Estimates for ideal, clean interfaces

Task: estimate the ML-estimated r2SCAN+rVV10 result for CoSi2 (110) [Fm-3m] on top of C (0001) [P6_3/mmc].
Answer: work of separation (WoS) 0.36 J m⁻²

Task: estimate the ML-estimated r2SCAN+rVV10 result for Cu3NbSe4 (110) [P-43m] on top of BaSrTi2O6 (100) [I4mm] [perovskite (110)].
Answer: work of separation (WoS) 0.94 J m⁻²

Q: What does ML-estimated r2SCAN+rVV10 give for Ni3Sn4 (100) [C2/m] on top of Ti3B4 (001) [Immm]?
A: The work of separation (WoS) is 3.75 J m⁻².

Q: What does ML-estimated r2SCAN+rVV10 give for CoSn (0001) [P6/mmm] on top of V2AlC (0001) [P6_3/mmc]?
A: The work of separation (WoS) is 5.16 J m⁻².